Predictions of a model fitted to DFT (not calculations)

With ML-r2SCAN+rVV10, we obtain for CaGeBi [Cmcm] a highest plasma frequency of 5.49 eV.
Calculations on F-43m ScNiSb(110) on I-42m Cu2ZnGeS4(001) with ML-r2SCAN+rVV10 yield an interface dipole of -0.48 eV.
With ML-DFT-r2SCAN, we obtain for monoclinic Er4GeTeS2 [P2/m, No. 10] a permittivity at 633 nm (ε1) of 3.9.
Calculations on tetragonal In2MgAl [P4/mmm, No. 123] with ML-DFT-r2SCAN yield a longitudinal sound speed of 3.78 km/s.
Calculations on orthorhombic Y2RhPtIn4 [Amm2, No. 38] with ML-DFT-r2SCAN yield a rms Fermi velocity of 5.19 ×10⁵ m/s.
Calculations on tetragonal Pb4CI4O3 [P4_2mc, No. 105] with ML-r2SCAN+rVV10 yield a distance to the next conduction band of 0.25 eV.
With ML-DFT-r2SCAN, we obtain for tetragonal Ni3GeSi5 [P4/nmm, No. 129] an elastic constant (C33) of 246 GPa.
With ML-r2SCAN+rVV10, we obtain for tetragonal Cs7Cd3Cl13 [I4/mcm, No. 140] a Debye temperature of the mean phonon frequency of 202 K.
Calculations on triclinic ScNbF6 [P-1, No. 2] (at 300 K) with ML-r2SCAN+U yield a median free path (heat carriers) of 5.6 nm.
Calculations on Ga(010)/Ti-terminated CaTiO3(010) with ML-r2SCAN+rVV10 yield a spacing of 1.86 Å.
Calculations on a hexagonal Mg(10-11)/rhombohedral Al2O3(01-12) stack with ML-r2SCAN+rVV10 with HSE06 band edges (remark: this method failed a lab check) yield a hole barrier of 5.15 eV.
Calculations on Tl(0001)/ZrC(001) with ML-r2SCAN+rVV10 yield a spacing of 2.72 Å.
Calculations on orthorhombic Ta5Ge2C3 [Imma, No. 74] with ML-r2SCAN+rVV10 yield a formation energy with spin-orbit coupling of -0.52 eV/atom.
Calculations on Hf3VC2In2 [P3m1] with ML-DFT-r2SCAN yield a reflectance (650 nm) of 50.5 %.
Calculations on ZnO(000-1) with a VPt2 overlayer with ML-r2SCAN with HSE06 band edges (remark: this method failed a lab check) yield a hole barrier of 2.30 eV.
Calculations on orthorhombic Li2GeSiS4 [Pmn2_1, No. 31] with ML-DFT-r2SCAN yield a size of hydrostatic d of 2.28 pC/N.